Estimates, from a fitted model

ML-estimated dielectric constant:
NiRhFeO4: 13
sodium silver sulfide Na₃Ag₄S₄: 14
GdN₃O₉: 5.9
NiS₃WO: 13
barium zinc thallium chloride Ba₂Zn₂TlCl₉: 8
W₃K₂Cl₄O₂₀ (P-1): 9
yttrium vanadium iron oxide Y₀.₃₂VFe₀.₆₈O₄: 14
BaBSiHS₅: 9